Surrogate-model predictions

α-quartz SiO2, As_Si-Si_i pair
functional: estimated HSE06
binding energy with the Fermi level at mid-gap: 4.03 eV

4H-SiC, substitutional S on the C sublattice paired with Sb on the Si site
functional: estimated HSE06
remark: shallow levels aren't counted
transition level for +1/0 relative to the VBM: 3.12 eV